Task: estimate the ML-HSE06 hybrid DFT result for Cl8CrCs5 [Cmmm].
Answer: predicted band-gap energy 4.2 eV

Task: estimate the ML-r2SCAN meta-GGA result for Au2Cu3 [C2/m].
Answer: B0 157 GPa